ML estimates for possibly hypothetical materials:

With ML-r²SCAN+U, we obtain for La4310 (space group I4/mmm) a ρλ along the worst axis of 487 ×10⁻¹⁶ Ω m².

With ML-r²SCAN, we obtain for LaAgAu10 (space group P2_1/m) a ρλ along the worst axis of 24.7 ×10⁻¹⁶ Ω m².

With ML-r²SCAN, we obtain for Sc4SbS3 (space group Cmmm) a ρλ along the worst axis of 23.9 ×10⁻¹⁶ Ω m².

Calculations on CaInGeRh5Au7 (space group Immm) with ML-r²SCAN yield a ρλ along the worst axis of 25.3 ×10⁻¹⁶ Ω m².